In place of calculations or measurements, all entries below give a machine-learned model's estimate of what the named method would yield. Some random noise has been added.

According to ML-predicted DFT-r2SCAN, the relaxed work of separation (impurity left on the energetically preferred surface) for a film of palladium(111) on beryllium aluminate (100) with a sheet density of 9.7e14 S atoms per cm² at the interface (remark: not checked against measurements) equals 0.4 J/m2.
System: rhodium(111) on thorium dioxide (111) with H at a coverage of 0.56 ML between them (remark: this method failed a lab check: a work of adhesion's change between two substrates); functional: ML-predicted r2SCAN+rVV10; separation energy per unit area (after relaxation, impurity kept on the side that minimizes the energy): about 0.76 J/m2.
Turning to a film of silver(111) on C49-type titanium disilicide (001) with P at 8.4 atoms per nm² at the interface (remark: not checked against measurements), the ML-predicted DFT-r2SCAN work of adhesion (energy per area to part the interface into relaxed surfaces, leaving the impurity where the energy is lower) amounts to 1.01 J/m2.
The entry for a film of platinum(111) on lithium niobate (11-20) with H at an areal density of 9.8 nm^-2 at the interface (remark: not checked against measurements) records the ML-predicted DFT-r2SCAN relaxed work of separation (impurity left on the energetically preferred surface) as 0.30 J/m2.
The ML-predicted r2SCAN+rVV10 data give the work of separation (relaxed, with the impurity staying on whichever surface gives the lower energy) for the copper(111)/B-terminated niobium diboride (0001) interface after the addition of 5.3 atoms/nm² of C (remark: this method has passed no lab check, and failed one on pairs that react) as 2.71 J/m2.
The ML-predicted r2SCAN+rVV10 value of the relaxed work of separation for lead(111)/B-terminated vanadium diboride (0001) with 1/4 ML of H between film and substrate (remark: this method has passed no lab check, and failed one on pairs that react) is about 1.3 J/m2.
The ML-predicted r2SCAN+rVV10 value of the work of adhesion (energy per area to part the interface into relaxed surfaces, leaving the impurity where the energy is lower) for the nickel(001)/SrO-terminated strontium titanate (001) boundary decorated with Mg at 4.0 atoms per nm² (remark: this method failed a lab check: a work of adhesion's change between two substrates) is 1.5 J/m2.
For the gold(111)/potassium chloride (001) junction incorporating 6.9 atoms/nm² of Cl (remark: this method failed a lab check: a work of adhesion's change between two substrates), the relaxed separation work (lower of the values for leaving the impurity on the film or on the substrate) at the ML-predicted r2SCAN+rVV10 level of theory is about 0.25 J/m2.
Property: relaxed work of separation; system: the tungsten(110)-on-Ti-terminated pentatitanium trisilicide (0001) interface carrying Cl at a coverage of 0.27 ML (remark: this method has passed no lab check, and failed one on pairs that react); ML-predicted r2SCAN+rVV10 value: 1.5 J/m2.
The work of adhesion (energy per area to part the interface into relaxed surfaces, leaving the impurity where the energy is lower) that ML-predicted r2SCAN+rVV10 assigns to rutile-type germanium dioxide (101) covered first with O at a coverage of 1/3 ML and then with platinum(111) (remark: this method failed a lab check: a work of adhesion's change between two substrates) is 0.9 J/m2.
